The room-temperature ML-estimated low-frequency dielectric constant in Rb0.75K0.25I is 5.8. The ML-estimated static dielectric constant of Rb4Zr2Mn3I3F15, for what it's worth, is 11. One useful number: Sr2CoAg2(SO)2 has an ML-estimated static relative permittivity of 20.4. The ML-estimated static dielectric constant of Sc0.07Al0.93N is usually quoted as 12.5. Under ambient conditions, K3VS3O has an ML-estimated low-frequency dielectric constant of 7.8. The ML-estimated static dielectric constant characteristic of CaGe2(BO4)2 is 7.8.